Estimates, from a fitted model

Columns: ML-estimated highest optical mode frequency [cm⁻¹]; ML-estimated Debye θ [kelvin]; ML-estimated bulk modulus B [GPa]
MgH<sub>8</sub>O<sub>5</sub> | 4026 499 34
Cs<sub>2</sub>CoPd<sub>2</sub> | 274 110 21
Mn<sub>3</sub>PdO<sub>2</sub>(PO<sub>4</sub>)<sub>2</sub> | 1114 421 90
cubic Au<sub>0.048</sub>Ag<sub>0.012</sub>Ge<sub>0.9</sub>Pb<sub>0.04</sub> [Fd-3m] | 254 263 69
KRbNiN<sub>2</sub> | 982 230 31
CrZnBi | 235 190 60
Ba<sub>2</sub>P<sub>2</sub>S<sub>7</sub> | 608 223 27
KAgIr2 | 262 182 90